| Compound | Symmetry | Method | Remark | Result |
|---|---|---|---|---|
| ZnSrBa3 | P2_1/m | ML-r²SCAN | - | heat of formation -0.05 eV/atom |
| CaCd2ZnO4 | Imma | ML-r²SCAN | without LO-TO splitting | maximum zone-center phonon frequency (no LO-TO splitting) 503 cm-1 |